Task: estimate the ML-r2SCAN+rVV10 result for amorphous indium tin oxide (Sn/(In+Sn) = 0.1) (remark: a learned potential made the glass).
Answer: density ρ 6.88 g/cm3

Q: What does ML-r2SCAN+rVV10 with HSE06 band edges give for the As(01-12)/1L HfS2 contact (remark: this method failed a lab check)?
A: The Φ_Bn is 0.25 eV.

Q: What does ML-r2SCAN give for a neutral Pd vacancy in Sr3LaIn2Ni3Pd in P4/mbm (Pd-rich)?
A: The formation energy is 1.64 eV.

Q: What does ML-r2SCAN give for amorphous HfO2 with a largely disordered Nb3Cu overlayer, with 4.5 interfacial O atoms per nm² (remark: a learned potential made the glass)?
A: The W_sep (unrelaxed) is 3.20 J/m2.

Task: estimate the ML-r2SCAN+rVV10 result for a-Te0.6Si0.22Ge0.18 (remark: a learned potential made the glass).
Answer: density ρ 4.70 g/cm3

Q: What does ML-HSE06 + SOC give for the AlAs0.4375Sb0.5625–InAs0.5625P0.4375 heterointerface on a (001) InP substrate (remark: this method failed a lab check)?
A: The valence band discontinuity ΔE_v (positive if higher in AlAs0.4375Sb0.5625) is 0.15 eV.

Task: estimate the ML-r2SCAN with HSE06 band edges result for the point defect Cr_Ca in CaZnSeS in R3m, no. 160 (in the growth that favours it most) (remark: further charges may be stable).
Answer: defect formation energy E^f for a mid-gap Fermi level 0.59 eV

Q: What does ML-r2SCAN with HSE06's shift give for a-Al0.6Ba0.33La0.07O1.33 (remark: a learned potential made the glass; this method failed a lab check)?
A: The predicted Tauc optical gap is 5.35 eV.